The room-temperature ML-estimated atomic volume for TeAs2N4O14 is approximately 14.69 Å³ per atom.

Properties of NbPd2
ML-estimated atomic volume: 15.2 Å³

In contrast, Ca0.27Sr0.73Co1.92As2 has an ML-estimated thermal conductivity of 9.1 W/(m K).

One useful number: Li2Mo2PbO8 has an ML-estimated atomic volume of 13.98 Å³.

Properties of NaPdC2
ML-estimated highest optical phonon frequency: 2000 cm⁻¹

Ba3YTa3O12 (room temperature) — ML-estimated relative permittivity: 30.3

Recall that the ML-estimated elastic constant c44 of Ta0.9W0.1 is 86 GPa.

Note that the room-temperature ML-estimated Debye characteristic temperature of Ce2SmNiNO4 is 360 K.